| Compound | Space group | System | Theory | Remark | Result |
|---|---|---|---|---|---|
| Al2La3O9Sc | P-3c1 | - | ML-r²SCAN | without LO-TO splitting | maximum zone-center phonon frequency (no LO-TO splitting) 772 cm⁻¹ |
| perovskite Ti3AlC(100)/orthorhombic ZnSb(100) interface | - | - | ML-r2SCAN+rVV10 with HSE06 band edges | this method failed a lab check | n-type SBH 0.44 eV |
| Ag2PtSnF8 | P-1 | (100) surface, from the bulk band edges | ML-r²SCAN | - | ionization potential 6.51 eV |
| Hf0.7Y0.3O1.42N0.29 glass | - | - | ML-r²SCAN | a learned potential made the glass | static relative permittivity 20.8 |
| Fe2Tm2V | P-1 | - | ML-r²SCAN | - | G-modulus 31.8 GPa |
| ML WSSe (Se side down) supported on Pd(111) | - | - | ML-r2SCAN+rVV10 | - | unrelaxed work of adhesion 1.16 J/m2 |
| trigonal ZrS2(0001) grown on hexagonal Si3N4(10-10) | - | - | ML-r2SCAN+rVV10 | this method failed a lab check | work of separation W_sep 0.62 J/m2 |
| In2Mg2Se5 (010) surface | Pbam | - | ML-r²SCAN | - | ionization potential 6.00 eV |
| ordered InAs0.8P0.2 | P-4m2 | - | ML-r2SCAN+rVV10 | - | CBM effective mass 0.050 m₀ |
| C12H12Br2CdN2S2 | P-1 | - | ML-r2SCAN and r2SCAN+rVV10 | - | εs 4.74 |
| Al2ScZn3 (10-14) surface | P-3m1 | - | ML-r²SCAN | - | electron work function 4.16 eV |
| cubic Dy2O3(110) grown on rhombohedral GeSb2Te4(0001) | - | - | ML-r2SCAN+rVV10 | this method failed a lab check | work of separation W_sep 0.39 J/m2 |
| Hf2NbSi2 (111) surface | P4/mbm | - | ML-r²SCAN | - | electron work function 4.25 eV |
| Al2O3-Y2O3 glass (molar ratio 51:49) | - | - | ML-r2SCAN+rVV10 | a learned potential made the glass | elastic modulus (E) 121 GPa |
| W | Pm-3n | dilute Sb solute | ML-r²SCAN | - | ΔH_sol (elemental solute reference) 1.92 eV |
| film of cubic MgAl2O4(100) on tetragonal MgF2(100) | - | - | ML-r2SCAN+rVV10 with HSE06 band edges | - | VBO (MgAl2O4 − MgF2) 2.43 eV |